Predictions of a model fitted to DFT for real and hypothetical materials.

BaNi3In2 in P6mm
functional: ML-HSE06
estimated band-gap energy: 0.00 eV

orthorhombic As2Hf5Te4 in Pmmm, orthorhombic
functional: ML-HSE06
estimated band-gap energy: 0.00 eV